Machine-learning estimates, not calculations

We ran ML-estimated r²SCAN+rVV10 on Sr (0001) on top of Ni$_{2}$Si (101) and found that its work per unit area to separate the interface into two free surfaces is 2.3 J/m2.